compound, symmetry, case, theory, remark, result
Ba2Bi15O32, R-3, (0001) surface, ML-r²SCAN, -, work function Φ 5.53 eV
GaP₀.₁₂₅As₀.₈₇₅/Al₀.₅₆₂₅Ga₀.₄₃₇₅As₀.₅₆₂₅P₀.₄₃₇₅ on a (001) GaAs substrate, -, -, ML-HSE06 + spin-orbit coupling, this method failed a lab check, conduction band offset (Al₀.₅₆₂₅Ga₀.₄₃₇₅As₀.₅₆₂₅P₀.₄₃₇₅ relative to GaAs₀.₈₇₅P₀.₁₂₅) 0.04 eV
BaSm2S4, Pnma, -, ML-r2SCAN+rVV10 and PBEsol+U, -, high-frequency dielectric constant ε∞ 6.08
β-Ga₁.₅Al₀.₅O₃/β-Al₀.₂₅In₀.₂₅Ga₁.₅O₃ on a (−201) β-AlGaO₃ substrate, -, -, an ML model of a dielectric-dependent hybrid + spin-orbit coupling, this method failed a lab check, valence band offset (β-Al₀.₅Ga₁.₅O₃ relative to β-Al₀.₂₅In₀.₂₅Ga₁.₅O₃) -0.21 eV